Estimated by a model fitted to DFT

formula & method & work of separation [J/m²] \\
\hline
R-3m NaInS2(10-11) on P-3m1 HfSe2(0001) & estimated r2SCAN+rVV10 & 0.24 \\
P-62m TaN(10-11) on Cmcm ZrSi(010) & estimated r2SCAN+rVV10 & 3.03 \\
I4/mmm HfH2(101) on Pm-3n Nb3Sn(100) & estimated r2SCAN+rVV10 & 2.54 \\
Pa-3 RuTe2(100) on F-43m CdSe(110) & estimated r2SCAN+rVV10 & 0.59 \\
Cmcm CaTi2O4(021) on Fm-3m TaC(100) & estimated r2SCAN+rVV10 & 2.56 \\
Immm Sr2PdO3(001) on R-3c AlF3(10-14) & estimated r2SCAN+rVV10 & 0.67 \\
P6/mmm TaB2(0001) on I4/mmm NbGa3(112) & estimated r2SCAN+rVV10 & 4.3 \\
Fm-3m GeTe(100) on Amm2 KNbO3(100) & estimated r2SCAN+rVV10 & 0.28 \\